* hafnium titanium indium nitride (Hf5Ti7In2N11) (R-3m, #166), neutral Vac_N center, nitrogen-rich environment: ML-r2SCAN meta-GGA E_form 2.8 eV
* Si1−xGex (x = 0.28125)/Si1−xGex (x = 0.75), strained to Ge0.9Sn0.1 (110): ML-HSE06 + spin-orbit coupling (remark: this method failed a lab check) electron barrier from the first layer into the second layer 0.2 eV
* nickel copper antimonide (NiCuSb) (F-43m, #216): ML-r2SCAN meta-GGA ΔH_f -0.1 eV per atom
* Co2SiGe2 (P-3m1, #164), (01-11)-oriented surface: ML-RPBE E_ads(N) from RPBE 0.6 eV
* intermetallic V6CoPt (Pm-3, #200), (210)-oriented surface: ML-r2SCAN meta-GGA surface formation energy 2.9 J/m²
* KNbO3/PbZrxHf1−xO3 (x = 0.75), strained to Ba0.5Pb0.5Zr0.5Ge0.5O3 (001): an ML model of a dielectric-dependent hybrid + spin-orbit coupling (remark: this method failed a lab check) electron barrier from the first layer into the second layer 1.1 eV
* zirconium carbide (Zr4C3) (C2/m, #12), (10-1)-oriented surface: ML-r2SCAN meta-GGA electron work function 3.4 eV
* HfZr3TiTc3O2 (C2/m), (51-1) surface: ML-r²SCAN+rVV10 surface formation energy 2.4 J/m²
* potassium magnesium zirconium selenide (K2MgZr2Se6) (C2/m, #12): ML-r²SCAN+rVV10 ΔH_f -1.6 eV per atom
* Mg4IO2F3 (Pc, #7): ML-r²SCAN, averaged at 300 K, over all directions average hole effective mass 1.6 m_e
* LuNb7O19 (P-6c2): ML-r2SCAN meta-GGA hole mass 6 m_e
* Hf3GeO8 (I-42m, #121): ML-r2SCAN meta-GGA hole mass 2.5 m_e
* Ge1−xSnx (x = 0.125)/Si1−xGex (x = 0.9375), strained to AlAs (001): ML-HSE06 + spin-orbit coupling (remark: this method failed a lab check) hole barrier from the first layer into the second layer 0.3 eV
* Ra2PbTi3O9 (P-1): ML-HSE06 hybrid DFT high-frequency dielectric constant ε_∞ 4.2
* MgAg7Zn4 (Pbca): ML-r2SCAN meta-GGA B_0 98 GPa
* GeSbS glass (atomic ratio Ge:Sb:S = 60:6:34): ML-HSE06 hybrid DFT (remark: a learned potential made the glass) estimated E_g (without band tails) 1.6 eV
* ordered In0.5Ga0.5As0.75P0.25 (P-43m, #215): ML-r²SCAN+rVV10 average linear thermal expansion coefficient at room temperature 6 ppm/°C
* AlSb/Al0.875Ga0.125As0.125Sb0.875, strained to InAs (001): ML-HSE06 + spin-orbit coupling (remark: this method failed a lab check) hole barrier from the first layer into the second layer 0.0 eV
* K3TaO4 (P63mc): ML-PBE0 ΔH_f -2.3 eV per atom
* La3Al2 (P4/mbm): ML-r2SCAN meta-GGA plasma frequency 2.4 eV
* amorphous SiO2/HfO2 gate stack with 75% Sc–25% Al oxide dipole layer: ML-r2SCAN meta-GGA (remark: a learned potential made the glass; this method failed a lab check; the HfO2 is largely crystalline) threshold voltage shift -0.07 V
* Hf5NbSi4 (P4/m), (110) surface: ML-RPBE E_ads(O) from RPBE -2.7 eV
* tin tantalum sulfide (SnTaS4) (C2/m, #12): ML-r²SCAN+rVV10 ΔH_f -0.8 eV per atom
* Sb (0001) on a W2C (101) substrate: ML-r²SCAN+rVV10 (remark: this method failed a lab check) W_sep 1.8 J/m²